Note: every value here is a machine-learned estimate of the named method's result; none was calculated or measured. Some random noise has been added.

We report the estimated r2SCAN interface segregation energy for the NbPt2/Si(110) interface with Li at an interstitial site (remark: an idealized interface) as about -0.6 eV.
In the case of an interface between ZrGe2 and Si(001) containing the P_Si substitutional defect (remark: an idealized interface), the interface segregation energy (referenced to the dopant inside the semiconductor, negative if the best interface site attracts it) from estimated r2SCAN is -0.82 eV.
We consider the Au_i defect in the interfacial region of TiCr2 (relaxed from COD 1525361)/Si(111) (remark: an idealized interface), for which the estimated r2SCAN interface segregation energy (lowest-energy interface site minus semiconductor bulk site) is -2.4 eV.
In this work, the segregation energy per dopant atom for substitutional Si on the Ge site at the junction of Tl and Ge(111) (remark: an idealized interface) at the estimated r2SCAN level is 0.13 eV.
This section concerns an extra Nb atom between lattice sites at the interface that Si(111) forms with Ni3Ge (remark: an idealized interface), whose segregation energy (negative when the best interface site is more stable than a site inside the semiconductor) in estimated r2SCAN is -2.18 eV.
We consider the Sn/Si(110) heterointerface hosting one Zr atom in an interstitial position (remark: an idealized interface), for which the estimated r2SCAN segregation energy (minimum dopant energy over interface sites minus its energy within the semiconductor) is -2.68 eV.
The value we adopt for the estimated r2SCAN bulk-to-interface segregation energy of Zn on a host lattice site sitting between the Be (hcp) film and the Si(110) surface (remark: an idealized interface) is -1.7 eV.
The table lists the estimated r2SCAN interface segregation energy for a single Bi atom replacing Si at the interface between Pt7Cu and SiGe(110) (remark: an idealized interface) as about -1.0 eV.
Question: For an interstitial Cl atom sitting between the WGe2 film and the Si(110) surface (remark: an idealized interface), what is the segregation energy per atom (most stable interface position minus a position inside the semiconductor) in estimated r2SCAN? Answer: about -3.5 eV.
